ML-r2SCAN meta-GGA predicts that CuAlCr₄Se₈ (I4̄m2, #119) (at a temperature of 300 K) has an isotopically pure lattice thermal conductivity of 9.6 W m-1 K-1.
ML-r2SCAN meta-GGA predicts that CuNSe₂ (I4̄2d, #122) has an average lattice thermal conductivity κ_L at 300 K without isotope scattering (Boltzmann transport equation, r2SCAN) of 1.19 W m-1 K-1.